Machine-learning estimates, not calculations

Task: estimate the estimated HSE06 result for Au on Si's site next to Zn on Si's site in silicon (remark: shallow levels aren't counted).
Answer: transition level above valence band (0/-1) 0.38 eV

Q: What does ML-estimated HSE06 give for an interstitial Mn atom next to the Co_i defect in β-Ga2O3 (remark: shallow levels aren't counted)?
A: The (+3/+2) level measured from the valence band maximum is 2.15 eV.

Task: estimate the surrogate HSE06 result for the Be-on-Al substitution paired with one Sr atom in place of a host Al atom at nearest-neighbour distance in α-Al2O3 (remark: shallow levels aren't counted).
Answer: 0/-1 ionization level above the VBM 1.58 eV

Task: estimate the surrogate HSE06 result for Ti replacing a Zr atom beside Na on the Zr site in monoclinic ZrO2 (remark: shallow levels aren't counted).
Answer: transition level above valence band (-3/-4) 4.56 eV

Task: estimate the ML-HSE06 result for the Cu_i-N_i complex in monoclinic HfO2 (remark: shallow levels aren't counted).
Answer: 0/-2 level, VBM-referenced 3.47 eV

Task: estimate the ML-predicted HSE06 result for a nearest-neighbor pair of germanium substituting for lanthanum and beryllium at a lanthanum site in hexagonal La2O3 (remark: shallow levels aren't counted).
Answer: energy of the 0/-2 transition above the valence band top 3.49 eV

Q: What does ML-predicted HSE06 give for an O atom at an interstitial site beside a Be interstitial in 4H-SiC (remark: shallow levels aren't counted)?
A: The transition level above valence band (+2/0) is 1.67 eV.

Q: What does ML-estimated HSE06 give for C on N's site next to Sr on Ga's site in wurtzite GaN (remark: shallow levels aren't counted)?
A: The transition level above valence band (0/-1) is 1.02 eV.

Q: What does surrogate HSE06 give for Sc on Si's site next to a vacancy of O in α-quartz SiO2 (remark: shallow levels aren't counted)?
A: The thermodynamic +1/-1 level above the valence band is 4.2 eV.

Q: What does surrogate HSE06 give for a complex of an yttrium atom occupying a cerium site and a V_O vacancy in ceria (CeO2) in Fm-3m (remark: shallow levels aren't counted)?
A: The position of the +1/0 level above the VBM is 2.95 eV.

Q: What does ML-predicted HSE06 give for substitutional Na on the Ge site with B occupying one Ge site as its nearest neighbour in germanium (remark: shallow levels aren't counted)?
A: The E(-2/-3) − E_VBM is 0.74 eV.

Task: estimate the surrogate HSE06 result for one Li atom in place of a host Hf atom as a nearest neighbour of a single Sr atom replacing Hf in Hf0.5Zr0.5O2 in hafnia's polar orthorhombic form, with Hf and Zr in alternate (001) planes (remark: shallow levels aren't counted).
Answer: transition level for 0/-1 relative to the VBM 1.11 eV

Task: estimate the ML-predicted HSE06 result for a Na_i interstitial beside interstitial beryllium in zinc-blende GaAs in F-43m (remark: shallow levels aren't counted).
Answer: +3/+1 level relative to the VBM 0.6 eV

Task: estimate the ML-HSE06 result for the H_i-Na_i complex in diamond (remark: shallow levels aren't counted).
Answer: position of the +1/0 level above the VBM 2.27 eV